# Learned estimates of DFT results

We ran ML-r2SCAN on Mo2Ru5B2Sb (space group #160) and found that its interband ε2 at 1.5 eV is 35.5.
When V9Ga2Bi (space group #123) is calculated with ML-r2SCAN, the interband ε2 at 1.5 eV is 30.2.
When Y6Se2S (space group #12) is calculated with ML-r²SCAN+rVV10, the interband ε2 at 1.5 eV is 16.3.
We ran ML-r2SCAN on Mg6PdCo5 (space group #156) and found that its interband ε2 at 1.5 eV is 23.2.
When WCrGa4 (space group #123) is calculated with ML-r2SCAN, the interband ε2 at 1.5 eV is 20.7.
When H3Ag4Bi (space group #139) is calculated with ML-r2SCAN, the interband ε2 at 1.5 eV is 12.6.
When In2TiGa5 (space group #139) is calculated with ML-r2SCAN, the interband ε2 at 1.5 eV is 49.8.
When TaRh2Pt3 (space group #70) is calculated with ML-r2SCAN, the interband ε2 at 1.5 eV is 41.6.
We ran ML-r2SCAN on ZrScIn2Co4 (space group #15) and found that its interband ε2 at 1.5 eV is 23.3.
We ran ML-r2SCAN on LaMgNiGa2 (space group #119) and found that its interband ε2 at 1.5 eV is 15.6.
When NiHf3S6 (space group I41/amd) is calculated with ML-r2SCAN, the interband ε2 at 1.5 eV is 7.1.
When PdNi2Mn2 (space group #129) is calculated with ML-r2SCAN, the interband ε2 at 1.5 eV is 25.2.
When Y3ZnAl3 (space group C2/m) is calculated with ML-r2SCAN, the interband ε2 at 1.5 eV is 20.9.
When Ti4CrNi5 (space group #123) is calculated with ML-r2SCAN, the interband ε2 at 1.5 eV is 16.0.
When Y4CuAs (space group P21/m) is calculated with ML-r2SCAN, the interband ε2 at 1.5 eV is 18.4.
We ran ML-r2SCAN on ZnHf3Rh4 (space group #12) and found that its interband ε2 at 1.5 eV is 18.5.
We ran ML-r2SCAN on ZrGa2Al (space group #139) and found that its interband ε2 at 1.5 eV is 17.5.
We ran ML-r2SCAN on Sr3Hf3Cu5Sn4Pd (space group Cm) and found that its interband ε2 at 1.5 eV is 19.5.
When AlTa4S8 (space group #216) is calculated with ML-r2SCAN, the interband ε2 at 1.5 eV is 3.20.
We ran ML-r²SCAN+rVV10 on Ba2YPd4Sb3 (space group #115) and found that its interband ε2 at 1.5 eV is 13.5.
When Ca2Pd2TiAl (space group #72) is calculated with ML-r2SCAN, the interband ε2 at 1.5 eV is 21.3.
We ran ML-r²SCAN+rVV10 on CaPtBi (space group #186) and found that its interband ε2 at 1.5 eV is 9.3.
We ran ML-r²SCAN+rVV10 on Ca2ZnAl (space group #160) and found that its interband ε2 at 1.5 eV is 17.6.
When CaLa2Sn9 (space group P4/mmm) is calculated with ML-r2SCAN, the interband ε2 at 1.5 eV is 35.3.
We ran ML-r2SCAN on Ba2In4Ge3Si (space group #83) and found that its interband ε2 at 1.5 eV is 21.2.
When YCuAu4Ga2 (space group #1) is calculated with ML-r2SCAN, the interband ε2 at 1.5 eV is 30.0.
We ran ML-r2SCAN on Ca4Ga6NiAuN3 (space group #10) and found that its interband ε2 at 1.5 eV is 12.0.
When Ag8P2Ca (space group #12) is calculated with ML-r2SCAN, the interband ε2 at 1.5 eV is 19.2.
We ran ML-r2SCAN on N3Mo2 (space group #139) and found that its interband ε2 at 1.5 eV is 17.9.
When La3NiIr (space group #12) is calculated with ML-r2SCAN, the interband ε2 at 1.5 eV is 22.1.
When MgNiIr4Ga2 (space group P4/mmm) is calculated with ML-r2SCAN, the interband ε2 at 1.5 eV is 26.0.
We ran ML-r²SCAN+rVV10 on Sn4BSe3 (space group P3m1) and found that its interband ε2 at 1.5 eV is 16.8.